- Cu(NO3)2 (P-3): ML-r2SCAN static ε_r 5.62